## V6RhSe2 (space group P-62m)
ML-r²SCAN results
formation enthalpy: -0.37 eV per atom

## Al3PSe3 (100) surface (space group #15), from the bulk band edges
ML-r²SCAN results
ionization potential (IP): 5.68 eV